Estimates, from a fitted model

Columns: ML-estimated melting point T_m [K]; ML-estimated Debye θ [K]; ML-estimated shear modulus [GPa]; ML-estimated formation enthalpy [eV/atom]; ML-estimated bulk modulus [GPa]
lithium telluride Li5Te2: 1300 286 18 -1.12 25.1
Cs2NaSb: 800 119 5.9 -0.53 14.1
MgCd2I6: 750 131 9 -0.86 19.0
N2Co5: 1200 441 75 0.02 214
Hf-Ag compound Hf2Ag: 1700 246 51 -0.10 119
Sc7Ni3: 1200 283 20 -0.36 76
potassium cerium bromide K3CeBr6: 910 151 7.2 -2.12 15.3
gold sulfide AuS3: 660 175 12 0.04 21.3
As2Pd3S2: 930 207 21 -0.40 76
tin sulfide SnS3: 910 239 19 -0.49 28.4
Mn-Fe compound Mn2Fe (P63/mmc, no. 194): 1500 449 80 -0.04 140
cobalt bismuth sulfide Co3Bi2S2: 1100 224 32 -0.28 81
SCl4: 250 151 4.2 -0.30 7.4
Co-Ag compound CoAg: 1300 279 43 0.25 126
La-Ga compound LaGa: 1400 248 31 -0.66 54
dysprosium silver gold chloride DyAgAuCl7: 620 143 7.8 -1.28 19.8
LiClO3: 500 352 16 -0.78 27.4
CaCs2Br4: 970 136 7.3 -2.26 15.0
cesium molybdenum iodide Cs2MoI6: 810 98.4 5.7 -0.98 11.8
europium telluride Eu2Te3: 1500 166 19 -1.57 42.0
sodium calcium bromide NaCaBr3 (Pm-3m, no. 221): 860 189 10 -2.17 20.4
La-Co compound LaCo2: 1300 212 27 -0.10 95
CdSb2O4: 1000 224 18 -1.44 43.9
sodium bismuth telluride Na9BiTe6: 1000 178 11 -0.88 21.0